These notes report only estimates from a machine-learned model of what the named methods would give, not calculations or measurements. Some random noise has been added.

For Mo(110) bonded to Pd2Si(10-11) (Fe2P structure) with 9.4 atoms of S per square nanometre in between (remark: not checked against measurements), the interfacial work of separation (both surfaces relaxed, impurity retained by the one that binds it more strongly) at the ML-estimated r2SCAN level of theory is 0.5 J/m2.
When a vacancy decorated with four Ga on adjacent substitutional sites in Si after capturing an interstitial B atom is treated with ML-estimated HSE06, the interstitial binding energy (relative to the existing neutral cluster and a distant neutral interstitial, positive if bound) is about 4.02 eV.
The predicted binding energy (neutral pair relative to its separate neutral parts, positive if bound) for one Re atom in place of a host Ge atom next to the V_Si defect in SiGe, using ML-estimated HSE06, is 1.89 eV.
Q: What is the ML-estimated HSE06 pair stabilization energy (energy saved by combining two neutral defects into a neutral complex) for SiGe, ordered as zinc blende (the real alloy is random) containing an extra O atom between lattice sites and a single Al interstitial as nearest neighbours? A: about 1.5 eV.
The entry for an extra H atom between lattice sites directly beside H substituting for S in zinc-blende ZnS records the ML-estimated HSE06 pair dissociation energy (energy needed to split the neutral pair into isolated neutral defects) as about 3.5 eV.
As for a complex of Ti on the W sublattice and substitutional Si on the W site at nearest-neighbour separation in bulk 2H-WS2, the defect binding energy (pair and separate parts all uncharged, positive means bound) with ML-estimated HSE06 comes out at 0.6 eV.
